Estimates only: a machine-learned model predicted what each named method would give, and no value below is a calculation or measurement. Some random noise has been added.

We report the ML-predicted HSE06 E_b for neutral pair from neutral constituents (positive = bound) for the Pd interstitial next to the Pt interstitial in diamond-cubic germanium (#227) as about 1.1 eV.
The ML-predicted r2SCAN value of the dopant segregation energy (positive if the dopant prefers the semiconductor interior to every interface site) for an interface between Ca and Si(001) containing the F interstitial (remark: an idealized interface) is -4.5 eV.
Turning to the Pt(111)/rutile-structured TiO2(110) junction incorporating 7.8 atoms/nm² of Mg (remark: not checked against measurements), the ML-predicted r2SCAN relaxed film-substrate work of separation amounts to about 2.3 J m-2.
If you need the interfacial work of separation (both surfaces relaxed, impurity retained by the one that binds it more strongly) for the Ag(001)/TiC(001) interface with 1.2e15 atoms/cm² of Mn (remark: not checked against measurements), ML-predicted r2SCAN gives 2.5 J m-2.
